Learned estimates of DFT results for materials that may not exist.

ML-DFT (r2SCAN) run on amorphous Al₂O₃ covered by Pb₃Ir (remark: a learned potential made the glass; this method failed a lab check) finished: effective workfunction Φ_eff = 4.06 eV
ML-r2SCAN+rVV10 run on α-In₂Se₃ monolayer (tetrahedral In down) on a Pd(100) electrode finished: rigid work of separation = 1.85 J m⁻²
ML-DFT (r2SCAN) run on Ir-Cu-Ga compound IrCu₅Ga₂ in Pbam, (110)-oriented surface finished: *CH₃ adsorption energy ΔE from r2SCAN = 0.58 eV
ML-r2SCAN with HSE06 band edges run on Li₅BSe₂S₂ in Pbca, selenium vacancy (V_Se) (remark: further charges may be stable) finished: (0/+1) level relative to the valence band maximum = 1.88 eV
ML-DFT (r2SCAN) run on Y-Ni-In compound Y₂Ni₂In in P4/mbm, neutral yttrium vacancy (V_Y), yttrium-rich environment finished: energy of formation = 3.23 eV
ML-r2SCAN with HSE06 band edges run on CoSi on c-BN(001) (remark: this method failed a lab check) finished: n-type Schottky barrier height = 3.07 eV
ML-GW (G₀W₀@r2SCAN) run on ZnSc₂Se₄ (zinc scandium selenide) in P-3m1 finished: predicted VBM–CBM gap = 2.10 eV
ML-DFT (r2SCAN) run on CrPd6In in P4/mmm, (103) surface finished: work function φ = 4.62 eV
ML-HSE06 on a learned potential's paths run on CaSb₂O₆ in C222₁, calcium diffusion via vacancies, ion charge: 2, path: the easiest finished: migration energy = 2.39 eV
ML-r2SCAN+U and HSE06 run on Mg₂Co₂NiO₅ (magnesium cobalt nickel oxide) in P2 finished: static ε_r = 11.2
ML-hybrid DFT (HSE06) run on CdPdCl₄ (cadmium palladium chloride) in Cmcm finished: predicted VBM–CBM gap = 2.56 eV
ML-r2SCAN+rVV10 with HSE06 band edges run on Cu(001)/ZnAl₂O₄(001) finished: n-type Schottky barrier height = 2.42 eV
ML-DFT (r2SCAN) run on Ag-Ga-Sn compound AgGa₂Sn in C2/c finished: plasma frequency ω_p = 6.90 eV
ML-r2SCAN0 run on LiHoF₄ (lithium holmium fluoride) in P4/nbm finished: static ε_r = 7.2
ML-DFT (r2SCAN) run on Cu in Fm-3m, Ge in dilute solid solution finished: dissolution energy from the elemental solute = 0.05 eV
ML-DFT (r2SCAN) run on amorphous Ta₂O₅-ZrO₂ (36.1 mol% ZrO₂, balance Ta₂O₅) (remark: a learned potential made the glass) finished: total dielectric constant (electronic + ionic) = 19.8
ML-DFT (r2SCAN) run on Sn in I41/amd, dilute Ru solute finished: dissolution energy from the elemental solute = 0.96 eV
ML-r2SCAN+rVV10 run on amorphous Ge49As17Se34 (remark: a learned potential made the glass) finished: dens. = 4.86 g/cm3
ML-DFT (r2SCAN) run on Mg4Zn2Ga9Sn3Pd6 in C2/c finished: plasma frequency ω_p = 4.30 eV
ML-DFT (r2SCAN) run on Tm15Ge2S3N10 in P-3m1, (0001) surface finished: surface energy per unit area = 1.38 J m⁻²
ML-r2SCAN with HSE06's shift run on amorphous Zn55Sb17S18Zr10 (remark: a learned potential made the glass; this method failed a lab check) finished: predicted E_Tauc = 1.44 eV
ML-hybrid DFT (HSE06) run on Bi₂O₃ (bismuth oxide) in Pccn, yttrium substitutional on bismuth (Y_Bi) (remark: further charges may be stable) finished: (0/+1) level relative to the valence band maximum = 0.58 eV
ML-r2SCAN+rVV10 with HSE06 band edges run on TaSe₃(001)/K₂Te(111) Schottky contact (remark: this method failed a lab check) finished: n-type Schottky barrier height = 2.49 eV
ML-DFT (r2SCAN) run on Ni₃Pd₃S₈ (nickel palladium sulfide) in R-3m finished: B_0 = 107 GPa
ML-r2SCAN+rVV10 with HSE06 band edges run on Ti(0001)/Si-terminated La₂SiO₅(010) finished: n-type Schottky barrier height = 1.50 eV
ML-r2SCAN+rVV10 run on MgY₆Si₂S₁₄ in P3 finished: r2SCAN-BTE orientationally averaged lattice thermal conductivity at 300 K in the isotopically pure limit = 2.00 W m-1 K-1
ML-r2SCAN+rVV10 run on HgTi₅S₈ (mercury titanium sulfide) in C2/m, (111)-oriented surface finished: surface energy per unit area = 0.57 J m⁻²
ML-r2SCAN+rVV10 with HSE06 band edges run on Cmc21 MoP2(010) on Pnnm InS(010), fit 3 (remark: this method failed a lab check) finished: n-type Schottky barrier height = 0.73 eV
ML-DFT (r2SCAN) run on Ag₂Cr₂SnSe₆ (silver chromium tin selenide) in C2/m finished: effective hole mass = 0.78 m_0
ML-DFT (r2SCAN) run on Hf-Tc-Al compound HfTcAl₂ in Pnma, (101)-oriented surface finished: surface energy per unit area = 1.97 J m⁻²
ML-DFT (r2SCAN) run on C7H6N2O8 in C2 finished: predicted VBM–CBM gap = 2.50 eV
ML-hybrid DFT (HSE06) run on TiV₁₅P₆₄ (titanium vanadium phosphide) in C2 finished: predicted VBM–CBM gap = 0.56 eV